| Compound | Method | Remark | Work of separation [J/m²] |
|---|---|---|---|
| FePSe (2L) | ML-r2SCAN+rVV10 | this method failed a lab check | 0.444 |
| MgIn2Se4 (2L) | ML-r2SCAN+rVV10 | this method failed a lab check | 0.256 |
| bilayer ZrSe5 | ML-r2SCAN+rVV10 | this method failed a lab check | 0.275 |
| CaB2S6 (2L) | ML-r2SCAN+rVV10 | this method failed a lab check | 0.316 |
| bilayer SnCu2S4 | ML-r2SCAN+rVV10 | this method failed a lab check | 0.370 |
| VCrSe5 (2L) | ML-r2SCAN+rVV10 | this method failed a lab check | 0.421 |
| Li2Pd(OH)6 (2L) | ML-r2SCAN+rVV10 | this method failed a lab check | 0.684 |
| BaPSe3 (2L) | ML-r2SCAN+rVV10 | this method failed a lab check | 0.252 |